Estimated by a model fitted to DFT

## polar orthorhombic hafnium oxide (Pca21), interstitial Ru diffusion, q = +3
surrogate r2SCAN results
migration barrier: 3.21 eV